PuU7Si16Ag8 (space group I4mm) / ML-r²SCAN / formation energy -0.3 eV per atom
Zr3HfO8 (space group I-42m), point defect H_i / an ML model of the study of a defect (r2SCAN, against HSE06's band edges) (remark: further charges may be stable) / defect's formation energy in mid-gap, under the growth that favours it 1.1 eV
NdBa2N2 (space group Immm) / ML-r²SCAN / bulk modulus 41 GPa
GaMoIr2 (space group P4/mmm) / ML-r²SCAN / plasma frequency 6.1 eV
Ti7Re(CO3)16 (space group P-1) / ML-r2SCAN0 / formation energy -1.9 eV per atom
stack of two GeTe2 monolayers / ML-r2SCAN+rVV10 (remark: this method failed a lab check) / work of separation 0.33 J/m²
rubidium triiodide (space group Pnma), point defect H_i, under the most favorable growth conditions for the defect / ML-r2SCAN+rVV10 with HSE06 band edges (remark: further charges may be stable) / formation energy with Fermi level in mid gap 1.4 eV
Cd6BeSe3S7 (space group Imm2), point defect Al_Be, under the most favorable growth conditions for the defect / ML-r2SCAN+rVV10 with HSE06 band edges (remark: further charges may be stable) / formation energy with Fermi level in mid gap -0.1 eV
K3LiAl3AgTe7 (space group P1), neutral Ag vacancy, Ag-rich / ML-r2SCAN+rVV10 / formation energy 0.8 eV
Cd(0001) on GeO2(100) (rutile structure) / ML-r2SCAN+rVV10 (remark: this method failed a lab check) / work of separation 0.5 J/m²
a-Ge0.48Sb0.04S0.48 / ML-r2SCAN with HSE06's shift (remark: a learned potential made the glass; this method failed a lab check) / predicted Tauc gap 0.8 eV
V14Cr7Co8Pt5 (space group P-4m2) / ML-r²SCAN / shear modulus 102 GPa
RhSi2 (space group P6_422), Si vacancy diffusion, path: the easiest / ML-r2SCAN on a learned potential's paths / migration barrier 0.5 eV
Ir6ReZn9Pr2 (space group P2_12_12_1) / ML-r²SCAN (remark: 4f levels left out) / predicted band gap 0.0 eV
GaAs (110)/ErAu interface / ML-r²SCAN / interface energy -0.2 J/m²
a-Sc0.52Sn0.28In0.2O1.64 / ML-r2SCAN+rVV10 (remark: a learned potential made the glass) / density 5.3 g/cm³